formula & symmetry & theory & static relative permittivity \\
\hline
TaZrGdAs$_2$O$_{11}$ & P2$_1$, #4 & ML-r2SCAN+U and HSE06 & 14.1 \\
In$_5$LiS$_8$ & F-43m, #216 & ML-r2SCAN & 12.5 \\